Estimates, from a fitted model

For each compound: ML-estimated band-gap energy [eV]; ML-estimated Vickers hardness [GPa]; ML-estimated high-frequency dielectric constant; ML-estimated thermal conductivity [W/(cm K)]; ML-estimated shear modulus [GPa]
RbGd2FeS4 = 1.63, 2.66, 5.7, 0.0133, 27.6
Sb2 Se8 Sn1 Zn3 = 1.38, 1.59, 9, 0.0074, 15.9
Gd2HfSe5 = 0.86, 2.93, 10, 0.0107, 37.3
La1 Rb2 S4 Tl1 = 2.67, 1.33, 4.7, 0.0085, 14.1
Sr₃P₁.₉As₀.₁O₈ = 6.74, 4.83, 2.9, 0.0207, 45.8
CdMoO6Se = 3.81, 3.17, 4.1, 0.0162, 23.7
Cr2.85V0.15IrO7 = 1.23, 14.6, 7.8, 0.091, 89
Er2 Mg1 S4 = 3.25, 3.34, 4.9, 0.0319, 25.7